ML-r2SCAN+rVV10 gives non-crystalline 76.8HfO2·8.1Bi2O3·15.1MgO (remark: a learned potential made the glass) a density of 8.82 g/cm³.
ML-r²SCAN gives the a-HfSiO4–crystalline W3HfN4 interface (remark: a learned potential made the glass; this method failed a lab check) an effective work function of 4.80 eV.
ML-r²SCAN gives paired Bi-on-Cu and Cu-on-Bi antisites in CuBi2O4 (space group P-1, No. 2) (charge: 0) an energy to exchange two nearby atoms of 2.04 eV.
ML-r²SCAN predicts that VTa5C3 (space group Pma2, No. 28) has a resistivity at 300 K of 35.0 μΩ cm.